Surrogate-model predictions

| Compound | Method | Remark | Work of separation [J/m2] |
|---|---|---|---|
| Pnma NiSi(001) on Fm-3m Ir(110) | surrogate r2SCAN+rVV10 | - | 4.85 |
| cubic SrSe (100) covered by zircon-type ZrSiO4 (110) | surrogate r2SCAN+rVV10 | - | 0.54 |
| rhombohedral RbYS2 (0001) covered by orthorhombic PbBr2 (001) | surrogate r2SCAN+rVV10 | - | 0.22 |
| orthorhombic NbB (111) covered by orthorhombic PtGe (011) | surrogate r2SCAN+rVV10 | - | 2.96 |
| Pb (001)/Li3PO4 (110) | surrogate r2SCAN+rVV10 | this method failed a lab check: a work of adhesion's change between two substrates | 0.29 |
| tetragonal NdOBr (001) covered by hexagonal MnSb (10-10) | surrogate r2SCAN+rVV10 | this method failed a lab check: work of separation | 0.17 |
| L12 ScRh3 (110) covered by tetragonal NbP (103) | surrogate r2SCAN+rVV10 | - | 4.09 |
| Cc Cu2SnS3(010) on I-42d CuGaS2(110) | surrogate r2SCAN+rVV10 | - | 1.2 |
| tetragonal W5Si3 (101) covered by fcc Pt (111) | surrogate r2SCAN+rVV10 | - | 4.77 |
| Fm-3m Ir(100) on I4/mcm CoSn2(100) | surrogate r2SCAN+rVV10 | - | 3.61 |
| tetragonal CdSiAs2 (101) covered by tetragonal CrO2 (110) | surrogate r2SCAN+rVV10 | this method failed a lab check: work of separation | 0.89 |
| orthorhombic SnS (100) covered by β-NaN3 (01-12) | surrogate r2SCAN+rVV10 | - | 0.26 |